Estimated by a model fitted to DFT

Calculations on a Sm(0001) (P63/mmc)/Ir4Si5(10-1) (P21/m) junction with ML-r²SCAN+rVV10 yield a work of separation of 3.63 J/m^2.
Calculations on Cmcm ZrGe2(001) on R-3m RbErS2(10-14) with ML-r²SCAN+rVV10 (remark: this method failed a lab check: work of separation) yield a work of separation of 0.66 J/m^2.
Calculations on a TbZn(111) (Pm-3m)/LiCl(100) (Fm-3m) junction with ML-r²SCAN+rVV10 (remark: this method failed a lab check: work of separation) yield a work of separation of 0.57 J/m^2.
Calculations on a Co2FeSi(111) (Fm-3m)/NaErS2(0001) (R-3m) junction with ML-r²SCAN+rVV10 (remark: this method failed a lab check: work of separation) yield a work of separation of 0.94 J/m^2.